These calculated values have been blurred a little, so none is exact.

If you need the impurity segregation energy (interface minus bulk Si0.5Ge0.5) for the Si0.5Ge0.5/Ge(001) heterojunction with an interfacial Ge or Si atom replaced by In (impurity sheet density 1.55×10¹⁴ cm⁻²) (remark: the alloy is an ordered stand-in), approximate r2SCAN gives about -0.21 eV.
For the Be-on-Ga or Be-on-In substitutional defect at the interface of In0.25Ga0.75As on (001) GaAs (impurity sheet density 0.78×10¹⁴ cm⁻²), the impurity segregation energy (interface minus bulk In0.25Ga0.75As) at the approximate r2SCAN level of theory is 0.02 eV.
We report the approximate r2SCAN (-1/-3) level relative to the valence band maximum for Sr at the Hf position complexed with N at the O position in monoclinic HfO2 (P21/c) as about 1.53 eV.
The approximate HSE06 data give the 3D migration barrier for interstitial La (La_i) diffusion in InP (triply positive) as about 0.78 eV.
Note on the Sn-on-Ga or Sn-on-In substitutional defect at the interface of In0.5Ga0.5As on (001) InP (impurity sheet density 1.43×10¹⁴ cm⁻²): E(In site, bulk InP) − E(main interface site) with approximate HSE06 is 0.19 eV.
Approximate r²SCAN+rVV10 with HSE06 band edges barrier height for holes going from TeO2 to MoSe2 for MoSe2 on TeO2 (remark: this method failed a lab check: barrier for holes): -0.89 eV.
The approximate r2SCAN functional places the GB segregation energy at the energetically preferred site for aluminum in platinum at 750 K at about -0.31 eV.
